Estimated by a model fitted to DFT

compound; space group; system; method; pair binding energy (energy cost of separating the pair) for (Cd_{Zr}-F_{O})[+] from Cd_{Zr}[0] + F_{O}[+] [eV]
ordered Hf₀.₅Zr₀.₅O₂; Pc; cadmium–fluorine defect pair (Cd_{Zr}–F_{O}), chemically ordered alloy; ML-predicted HSE06; 0.47